Estimated by a model fitted to DFT

[ML-estimated HSE06] InGaZnO4 (P2/m), nearest-neighbor pair of yttrium in place of one zinc atom and antimony replacing a gallium atom, an ordered alloy (remark: shallow levels aren't counted): +3/+1 thermodynamic level below the CBM = 0.05 eV
[surrogate HSE06] wurtzite ZnO (P63mc), Cu atom at an interstitial site beside substitutional F on the O sublattice (remark: shallow levels aren't counted): +3/+2 level below the conduction band minimum = 2.17 eV
[ML-HSE06] diamond cubic Si (Fd-3m), nearest-neighbour pair of F on the Si sublattice and one Ni atom in an interstitial position (remark: shallow levels aren't counted): depth of the +1/0 level below the CBM = 0.55 eV
[estimated HSE06] BN (F-43m), Lu in place of one B atom next to a Fe interstitial (remark: shallow levels aren't counted): +2/+1 level below the conduction band minimum = 4.03 eV